Estimates, from a fitted model

For each compound: ML-estimated volume per atom [Å³ per atom]; ML-estimated bulk modulus [GPa]; ML-estimated thermal conductivity [W/(cm K)]
AlPr2O2 18.81 100 0.089
Sm2Fe(SO4)2(WO3)2 13.47 72 0.0177
H8AuGe2FeCl4O 15.84 14 0.0112
WNiGdCsO6 13.91 110 0.0189
YScSi 22.6 77 0.068
Ag6Eu3As2S11 21.7 54 0.0060
VN5S 14.43 20 0.0450
Ba4H7IrSO2F2 16.26 40 0.0126
ZrSiRu2 (Fm-3m) 14.48 230 0.111
SnLi2Na2Se4 24.8 23 0.0109
TaFe6Ge6 (No. 191) 13.37 170 0.0341
Fe3Sm4H3I3O18 12.77 100 0.0176
HoVAg2WO8 13.45 90 0.0092
N3As 14.57 20 0.092
AlH9C3 10.14 8 0.0383
AgLiN2 12.38 45 0.104
Na6S2IO8F 15.32 38 0.0122
Eu4N2B3 16.71 90 0.0462
MoPIOCl6 27.7 10 0.0102
CrFS 15.22 42 0.071
Eu4YbCsGe2S10 25.4 41 0.0119
TlPS10Ba4Te2F6 24.1 31 0.0065
Ba6Ni25O27 12.21 110 0.050
Zn3NaAs3O11 12.71 78 0.0229